Estimates from a network trained on simulations for known or invented materials (not calculations).

ML-DFT (PBEsol) run on tetragonal La2MnIrN4 (I4/mmm, #139) finished: predicted band gap Eg = 0.0 eV
ML-r2SCAN meta-GGA run on tetragonal Mg3AgGa12 (P4/mmm, #123) finished: predicted band gap Eg = 0.0 eV
ML-HSE06 hybrid DFT run on pyrochlore Gd2Pd2O7 finished: predicted band gap Eg = 2.3 eV
ML-r2SCAN+rVV10 run on monoclinic PtCo2InS6 (P21/c, #14) finished: E_form = -0.5 eV per atom
ML-r2SCAN meta-GGA run on orthorhombic WNiCo2Si2 (Pmn21, #31), (111) surface plane finished: specific surface energy = 2.6 J/m²
ML-r2SCAN with HSE06 band edges run on BaZnFeF7 (P21/c), F vacancy, in the growth that favours it most (remark: further charges may be stable) finished: defect formation energy at mid-gap = -0.2 eV
ML-r2SCAN+rVV10 run on FeB10C12S8N3F10 (P21) finished: electron effective mass = 6 m_e
ML-r2SCAN meta-GGA run on bcc Cr, isolated Zr impurity finished: solution energy referenced to the solute's elemental chemical potential = 1.8 eV
ML-r2SCAN meta-GGA run on rhombohedral CuNi3Se6 (R3, #146) finished: plasma energy = 2.7 eV
ML-HSE06 with spin–orbit coupling run on junction between GaSb and In0.125Al0.875As0.125Sb0.875, strained to In0.75Al0.25As (001) (remark: this method failed a lab check) finished: valence band offset ΔEv (positive if lower in In0.125Al0.875As0.125Sb0.875) = 0.4 eV
ML-RPBE run on cubic Nb6InSb (Pm-3, #200), (100) surface plane finished: RPBE Ead(OH) = -1.6 eV
ML-DFT (PBEsol) run on orthorhombic Dy3ZrN4 (Cmmm, #65) finished: shear modulus of elasticity = 149 GPa
ML-r2SCAN+U run on orthorhombic SmMn2O5 (Pbam, #55), (010) surface plane, from the bulk band edges (remark: 4f levels left out) finished: IP = 6.7 eV
ML-r2SCAN+rVV10 run on orthorhombic CsZnNpTe3 (Cmcm, #63) finished: electron effective mass = 0.4 m_e
ML-HSE06 hybrid DFT run on orthorhombic BaZn2Si2O7 (Cmcm, #63), Li_Zn center (remark: further charges may be stable) finished: acceptor level (0/-) above Ev = 0.7 eV
ML-r2SCAN meta-GGA run on monoclinic Na5AlS4 (P21/m, #11) (remark: without LO-TO splitting) finished: ω_max(Γ) = 452 cm^-1
ML-r2SCAN meta-GGA run on rhombohedral Sc4N3Br (R-3m, #166), v_N^{0} center, N-rich chemical potentials finished: formation enthalpy = 4.3 eV
ML-RPBE run on MgPd5S (P4/mmm), (001) surface finished: hydrogen adsorption energy calculated with the RPBE functional = -0.5 eV
ML-r2SCAN+rVV10 with HSE06 band edges run on BaCl2 (001) (Pnma)/Ga2AsP (100) (P-4m2) [zincblende (110)] interface finished: valence band offset ΔEv (positive if lower in Ga2AsP) = -3.1 eV
ML-r2SCAN+rVV10 run on amorphous 83.5Al2O3·16.5ZrO2 (remark: a learned potential made the glass) finished: Young's modulus of elasticity = 160 GPa
ML-r2SCAN meta-GGA run on tetragonal PdAlZn (I4mm, #107) finished: plasma energy = 7.0 eV
ML-r2SCAN+rVV10 run on Pd(111) on BeAl2O4(101) (olivine structure) (remark: this method failed a lab check) finished: work of separation W_sep = 1.3 J/m²
an ML model of the study of adsorption in HSE06+D4 (starting from r2SCAN's structures) run on rhombohedral Zr2TiSnO (R3m, #160), (10-11) surface plane finished: O* adsorption energy ΔE_ads (hybrid DFT, HSE06+D4) = -3.0 eV
ML-r2SCAN meta-GGA run on monoclinic SrCu3Ni3Te6S (C2, #5) finished: plasma energy = 2.0 eV
ML-r2SCAN+U run on MgCuGeO(PO4)2 (Pnma) finished: hole effective mass = 9 m_e
ML-DFT (PBEsol) run on orthorhombic EuScSn2 (Cmcm, #63) finished: electrical resistivity at 300 K = 54 μΩ·cm
ML-r2SCAN+rVV10 run on Al (001)/NaTaO3 (010) (orthorhombic perovskite type) (remark: this method failed a lab check) finished: work of separation W_sep = 0.7 J/m²
ML-r2SCAN meta-GGA run on monoclinic Fe5Al3Ge2 (C2/m, #12) finished: predicted band gap Eg = 0.0 eV
an ML model of a learned potential run on a-Ga5Sb6Te89 finished: density = 5.9 g/cm3
ML-r2SCAN+rVV10 run on 1L ZrSe2/Ag (110) interface finished: unrelaxed work of separation W_sep = 0.9 J/m²
ML-r2SCAN meta-GGA run on monoclinic K3La(AsO4)2 (P21, #4) finished: E_form = -2.2 eV per atom
ML-r2SCAN with HSE06's shift run on amorphous P9Si9Te71S11 (remark: a learned potential made the glass; this method failed a lab check) finished: predicted band gap energy by the Tauc method = 0.6 eV